Estimated by a model fitted to DFT

Crystal  Space group  System  Theory  Remark  Result
monoclinic ZrO2  -  Al_Zr-Fe_i pair  surrogate HSE06  -  binding energy for all-neutral constituents 3.77 eV
ferroelectric orthorhombic HfO2  -  substitutional molybdenum on the hafnium sublattice next to strontium in place of one hafnium atom  surrogate HSE06  shallow levels aren't counted  ε(+2/0) above the valence band maximum 0.84 eV
anatase TiO2  I41/amd  K on Ti's site next to O on Ti's site  surrogate HSE06  shallow levels aren't counted  E_C − ε(-1/-2) 1.69 eV
ZnTe  F-43m  +5 state of the Ta interstitial, zinc-blende  ML-estimated r2SCAN  -  hopping barrier for long-range diffusion 1.79 eV
4H-SiC  -  Be_C-Ge_Si complex  surrogate HSE06  -  pair binding energy (Be_C(0) + Ge_Si(0) → Be_C–Ge_Si(0)) 0.45 eV
CuAu-I ordered InGaAs2  P-4m2  Sn occupying one In site with an extra N atom between lattice sites as its nearest neighbour, an ordered alloy  ML-HSE06  shallow levels aren't counted  ε(+1/0) measured down from the conduction band edge 0.55 eV
θ-Al2O3  -  single F interstitial and Cu occupying one Al site on neighbouring sites  estimated HSE06  shallow levels aren't counted  transition level above valence band (0/-1) 1.43 eV
c-BN  -  interstitial H beside a Zn atom occupying a B site  surrogate HSE06  -  binding energy (positive if they attract) (Fermi level at the valence band's top) 0.91 eV
β-Si3N4  -  C on the Si sublattice and the C_N substitutional defect side by side  ML-HSE06  -  energy gain upon C_N(+1) + C_Si(+1) → C_N–C_Si(+2) 2.22 eV
molybdenite (MoS2)  P63/mmc  interstitial N next to interstitial Na  ML-estimated HSE06  -  fixed-charge binding energy for N_i(+1) + Na_i(+1) → N_i–Na_i(+2) -0.07 eV
CaF2  Fm-3m  S(i) in the +2 charge state, fluorite-type  surrogate r2SCAN  -  diffusion barrier 1.47 eV
β-Ga2O3  -  Be_Ga-O_i complex  ML-estimated HSE06  -  binding energy when E_F lies at the conduction band's bottom -0.6 eV
α-quartz GeO2  P3121  H_i-Na_i complex  estimated HSE06  shallow levels aren't counted  +2/0 level, VBM-referenced 3.62 eV
silicon  -  Ag on Si's site next to Ag on Si's site  ML-HSE06  -  binding energy (positive if they attract) (Ag_Si(-1) + Ag_Si(0) → Ag_Si–Ag_Si(-1)) 1.82 eV
wurtzite AlN  P63mc  Si in place of one Al atom paired with a C interstitial  ML-predicted HSE06  shallow levels aren't counted  transition level below conduction band (+2/+1) 4 eV
bixbyite Y2O3  -  complex of a F_O substitution and interstitial Fe  surrogate HSE06  -  binding energy associated with F_O(+1) + Fe_i(+1) → F_O–Fe_i(+2) -0.26 eV
cubic BAs  F-43m  K substituting for B directly beside the Li interstitial  estimated HSE06  -  binding energy (Fermi level at the conduction band's bottom) 1.61 eV
cuprite Cu2O  -  substitutional aluminum on the copper sublattice paired with substitutional oxygen on the copper sublattice  ML-HSE06  -  binding energy (positive if they attract) (Fermi level at the conduction band's bottom) 0.74 eV
AlAs  F-43m  migration of interstitial La, zinc-blende, charge +3  ML-predicted r2SCAN  -  kinetic barrier to long-range diffusion 1.55 eV
2H-WS2  P63/mmc  F on S's site next to Se on S's site  ML-predicted HSE06  shallow levels aren't counted  0/-1 ionization level above the VBM 1.31 eV
crystalline InGaZnO4, with Ga and Zn ordered in rows  -  Sn on the In site beside substitutional Be on the In sublattice  ML-predicted HSE06  -  binding energy (positive if they attract) (Be_In(-1) + Sn_In(+1) → Be_In–Sn_In(0)) 0.38 eV
rhombohedral LaAlO3  R-3c  nearest-neighbor pair of a Cu interstitial and N in place of one O atom  ML-estimated HSE06  -  binding energy of the pair in charge state +5 -0.78 eV
zinc-blende ZnSe  -  Ti_Zn-V_Se pair  ML-HSE06  -  binding energy of the -2 complex 0.94 eV
wurtzite ZnO  P63mc  Sn on Zn's site next to interstitial Cr  ML-HSE06  shallow levels aren't counted  energy of the +1/0 transition above the valence band top 2.34 eV